Approximate values from a learned model for materials that may not exist.

formula  space group  system  method  result
LaSiBO5  #144  -  ML-DFT-r2SCAN  effective mass of a hole (m*h) 2.8 mₑ
Si6H4Cl2N2F2  #14  -  ML-r2SCAN+rVV10  effective mass of a hole (m*h) 1.5 mₑ
C20H10F8S4  #2  -  ML-r2SCAN+rVV10  effective mass of a hole (m*h) 4 mₑ
GeBiN3O11  P-43m  -  ML-DFT-r2SCAN  effective mass of a hole (m*h) 5 mₑ
LiPb2IO6  #12  -  ML-DFT-r2SCAN  effective mass of a hole (m*h) 1.8 mₑ
BaBi2MnO5  #62  -  ML-r2SCAN+U  effective mass of a hole (m*h) 11 mₑ
CaBeTl3Cd2F11  #38  -  ML-DFT-r2SCAN  effective mass of a hole (m*h) 2.5 mₑ
Y4MgV3O12  P-1  -  ML-DFT-r2SCAN  effective mass of a hole (m*h) 9 mₑ
Cd4GeBr4  #12  -  ML-r2SCAN+rVV10  effective mass of a hole (m*h) 0.6 mₑ
Cs2Ca(CO3)2  #166  -  ML-DFT-r2SCAN  effective mass of a hole (m*h) 3.0 mₑ
CaNb2O6  Pnma  -  ML-DFT-r2SCAN  effective mass of a hole (m*h) 6 mₑ
Gd4In2Pb2Se11  #10  -  ML-r2SCAN+rVV10  effective mass of a hole (m*h) 0.7 mₑ
Rb2Ba5F12  R-3m  -  ML-r2SCAN+rVV10  effective mass of a hole (m*h) 13 mₑ
K2CaI4  #12  -  ML-r2SCAN+rVV10  effective mass of a hole (m*h) 2.0 mₑ
HoGaBr6  #166  -  ML-r2SCAN+rVV10  effective mass of a hole (m*h) 1.9 mₑ
MgCaS2  Pna21  carriers: holes  ML-HSE06 with spin-orbit coupling where it matters, averaged at 300 K, over all directions  average effective mass of holes with the HSE06 hybrid functional 2.1 mₑ
Rb2YI2Br4  #12  -  ML-r2SCAN+rVV10  effective mass of a hole (m*h) 2.3 mₑ
PuTeO5  #57  -  ML-r2SCAN+rVV10  effective mass of a hole (m*h) 4 mₑ
Ag2BeSiTe4  #82  -  ML-DFT-r2SCAN  effective mass of a hole (m*h) 0.5 mₑ
C8H6ClIN2O3  P-1  -  ML-r2SCAN+rVV10  effective mass of a hole (m*h) 6 mₑ
Sr3Be2SnGe4As10  P-1  -  ML-DFT-r2SCAN  effective mass of a hole (m*h) 0.5 mₑ
ZnOsF6  #215  -  ML-r2SCAN+U  effective mass of a hole (m*h) 12 mₑ
Sn(SO3)2  #14  -  ML-DFT-r2SCAN  effective mass of a hole (m*h) 5 mₑ
HfBi2Sb3W2O14  R3  -  ML-DFT-r2SCAN  effective mass of a hole (m*h) 5 mₑ
RaZnMo2O8  P-3m1  -  ML-DFT-r2SCAN  effective mass of a hole (m*h) 2.8 mₑ
YNb3O6  #155  -  ML-r2SCAN+U  effective mass of a hole (m*h) 0.7 mₑ
Rb2Cd3Br8  #12  -  ML-r2SCAN+rVV10  effective mass of a hole (m*h) 5 mₑ
LaCuIO6  #149  -  ML-DFT-r2SCAN  effective mass of a hole (m*h) 13 mₑ
Zn6Ga3Cu3Te4S8  #148  -  ML-DFT-r2SCAN  effective mass of a hole (m*h) 0.8 mₑ
La3Bi3As10O23  #1  -  ML-DFT-r2SCAN  effective mass of a hole (m*h) 4 mₑ
AlTaWO7  P21/c  -  ML-r2SCAN+rVV10  effective mass of a hole (m*h) 4 mₑ
LiCoLaCl6  C2  -  ML-r2SCAN+U+rVV10  effective mass of a hole (m*h) 6 mₑ